ML-r2SCAN gives Fe<sub>3</sub>Al in contact with Al<sub>2</sub>O<sub>3</sub> (remark: a learned potential made the glass) a work of adhesion W<sub>ad</sub> for rigid separation of 1.8 J/m^2.
ML-r2SCAN gives crystalline V<sub>3</sub>Ru in contact with HfO<sub>2</sub>, with 4.5 interfacial O atoms per nm² (remark: a learned potential made the glass) a work of adhesion W<sub>ad</sub> for rigid separation of 3.4 J/m^2.
ML-r2SCAN predicts that Sr in contact with HfSiO<sub>4</sub> (remark: a learned potential made the glass) has a work of adhesion W<sub>ad</sub> for rigid separation of 2.7 J/m^2.
ML-r2SCAN gives CoIn on amorphous SiO2 (remark: a learned potential made the glass) a work of adhesion W<sub>ad</sub> for rigid separation of 0.0 J/m^2.
ML-r2SCAN predicts that crystalline OsW in contact with ZrO<sub>2</sub> (remark: a learned potential made the glass) has a work of adhesion W<sub>ad</sub> for rigid separation of 3.0 J/m^2.
ML-r2SCAN predicts that crystalline Mo<sub>3</sub>ZrN<sub>4</sub> in contact with Al<sub>2</sub>O<sub>3</sub> (remark: a learned potential made the glass) has a work of adhesion W<sub>ad</sub> for rigid separation of 1.6 J/m^2.
ML-r2SCAN gives Nb<sub>3</sub>Ba in contact with SiO<sub>2</sub> (remark: a learned potential made the glass) a work of adhesion W<sub>ad</sub> for rigid separation of 2.2 J/m^2.
ML-r2SCAN predicts that crystalline Hf<sub>3</sub>Sn in contact with HfO<sub>2</sub>, with 7 interfacial O atoms per nm² (remark: a learned potential made the glass) has a work of adhesion W<sub>ad</sub> for rigid separation of 3.3 J/m^2.
ML-r2SCAN gives crystalline IrNi in contact with Al<sub>2</sub>O<sub>3</sub> (remark: a learned potential made the glass) a work of adhesion W<sub>ad</sub> for rigid separation of 1.4 J/m^2.
ML-r2SCAN gives crystalline Mo<sub>3</sub>Ti in contact with Al<sub>2</sub>O<sub>3</sub> (remark: a learned potential made the glass) a work of adhesion W<sub>ad</sub> for rigid separation of 2.7 J/m^2.
ML-r2SCAN gives crystalline Zr3Mo on amorphous HfSiO4 (remark: a learned potential made the glass) a work of adhesion W<sub>ad</sub> for rigid separation of 3.0 J/m^2.
ML-r2SCAN predicts that largely disordered Tl3Mg on amorphous ZrO2 (remark: a learned potential made the glass) has a work of adhesion W<sub>ad</sub> for rigid separation of 1.0 J/m^2.
ML-r2SCAN predicts that ZrNi on amorphous HfO2 (remark: a learned potential made the glass) has a work of adhesion W<sub>ad</sub> for rigid separation of 3.3 J/m^2.
ML-r2SCAN predicts that Re3Pd on amorphous ZrO2 with 7 O/nm² between them (remark: a learned potential made the glass) has a work of adhesion W<sub>ad</sub> for rigid separation of 2.3 J/m^2.
ML-r2SCAN predicts that OsRh in contact with ZrO<sub>2</sub> (remark: a learned potential made the glass) has a work of adhesion W<sub>ad</sub> for rigid separation of 2.0 J/m^2.
ML-r2SCAN gives BeTi in contact with HfSiO<sub>4</sub> (remark: a learned potential made the glass) a work of adhesion W<sub>ad</sub> for rigid separation of 3.0 J/m^2.
ML-r2SCAN predicts that Ga<sub>3</sub>Zr in contact with SiO<sub>2</sub> (remark: a learned potential made the glass) has a work of adhesion W<sub>ad</sub> for rigid separation of 0.2 J/m^2.
ML-r2SCAN predicts that largely disordered ZrPd in contact with ZrO<sub>2</sub> (remark: a learned potential made the glass) has a work of adhesion W<sub>ad</sub> for rigid separation of 4.1 J/m^2.
ML-r2SCAN predicts that Ta3Zn on amorphous Al2O3 with 4.5 O/nm² between them (remark: a learned potential made the glass) has a work of adhesion W<sub>ad</sub> for rigid separation of 2.4 J/m^2.
ML-r2SCAN gives Ga<sub>3</sub>La in contact with ZrO<sub>2</sub>, with 7 interfacial O atoms per nm² (remark: a learned potential made the glass) a work of adhesion W<sub>ad</sub> for rigid separation of 3.1 J/m^2.
ML-r2SCAN gives YAg in contact with HfO<sub>2</sub> (remark: a learned potential made the glass) a work of adhesion W<sub>ad</sub> for rigid separation of 3.2 J/m^2.
ML-r2SCAN gives Ba<sub>3</sub>Ru in contact with SiO<sub>2</sub> (remark: a learned potential made the glass) a work of adhesion W<sub>ad</sub> for rigid separation of 2.4 J/m^2.
ML-r2SCAN gives largely disordered LuPt in contact with HfO<sub>2</sub> (remark: a learned potential made the glass) a work of adhesion W<sub>ad</sub> for rigid separation of 3.8 J/m^2.
ML-r2SCAN gives crystalline Y3Hf on amorphous HfSiO4 with 4.5 O/nm² between them (remark: a learned potential made the glass) a work of adhesion W<sub>ad</sub> for rigid separation of 3.0 J/m^2.
ML-r2SCAN predicts that crystalline Zr<sub>3</sub>HfC<sub>4</sub> in contact with SiO<sub>2</sub> (remark: a learned potential made the glass) has a work of adhesion W<sub>ad</sub> for rigid separation of 1.1 J/m^2.
ML-r2SCAN predicts that Ti3Cu on amorphous ZrO2 with 7 O/nm² between them (remark: a learned potential made the glass) has a work of adhesion W<sub>ad</sub> for rigid separation of 3.8 J/m^2.
ML-r2SCAN predicts that Cu<sub>3</sub>Os in contact with HfO<sub>2</sub>, with 4.5 interfacial O atoms per nm² (remark: a learned potential made the glass) has a work of adhesion W<sub>ad</sub> for rigid separation of 2.7 J/m^2.
ML-r2SCAN gives Cu<sub>3</sub>Mo in contact with SiO<sub>2</sub> (remark: a learned potential made the glass) a work of adhesion W<sub>ad</sub> for rigid separation of 0.5 J/m^2.
ML-r2SCAN gives largely disordered CaTi on amorphous ZrO2 with 4.5 O/nm² between them (remark: a learned potential made the glass) a work of adhesion W<sub>ad</sub> for rigid separation of 4.1 J/m^2.
ML-r2SCAN gives crystalline ZrTiC<sub>2</sub> in contact with HfO<sub>2</sub>, with 4.5 interfacial O atoms per nm² (remark: a learned potential made the glass) a work of adhesion W<sub>ad</sub> for rigid separation of 3.7 J/m^2.
ML-r2SCAN predicts that crystalline Ru3Ti on amorphous Al2O3 (remark: a learned potential made the glass) has a work of adhesion W<sub>ad</sub> for rigid separation of 2.6 J/m^2.
ML-r2SCAN predicts that crystalline WC in contact with HfSiO<sub>4</sub> (remark: a learned potential made the glass) has a work of adhesion W<sub>ad</sub> for rigid separation of 0.8 J/m^2.